Estimated by a model fitted to DFT

crystal & method & remark & work of separation [J m-2] \\
\hline
sodium (110) (Im$\bar{3}$m)/calcium metaantimonate (10$\bar{1}$1) (P$\bar{3}$1m) junction & ML-r²SCAN+rVV10 & this method failed a lab check: work of separation & 2.09 \\
Sc$_{5}$Ge$_{3}$ (0001) (P6$_{3}$/mcm)/KTbS$_{2}$ (0001) (R$\bar{3}$m) junction & ML-r²SCAN+rVV10 & this method failed a lab check: work of separation & 1.19 \\
ThRh$_{3}$ (100) (Pm$\bar{3}$m)/tetraindium triselenide (010) (Pnnm) junction & ML-r²SCAN+rVV10 & this method failed a lab check: work of separation & 2.37 \\
iron platinum (101) (P4/mmm)/Sr$_{2}$Ru$_{3}$O$_{10}$ (10$\bar{1}$) (C2/m) junction & ML-r²SCAN+rVV10 & - & 2.22 \\
V$_{3}$Sb (110) (Pm$\bar{3}$n)/vanadium (100) (Im$\bar{3}$m) junction & ML-r²SCAN+rVV10 & - & 5.15 \\
lithium selenide (110) (Fm$\bar{3}$m)/Lu$_{2}$WO$_{6}$ (001) (P2/c) junction & ML-r²SCAN+rVV10 & - & 1.01 \\
SrSn (001) (Cmcm)/nickel carbide (01$\bar{1}$2) (R$\bar{3}$c) junction & ML-r²SCAN+rVV10 & - & 2.48 \\
TaNi$_{2}$ (112) (I4/mmm)/indium (110) (I4/mmm) junction & ML-r²SCAN+rVV10 & - & 2.88 \\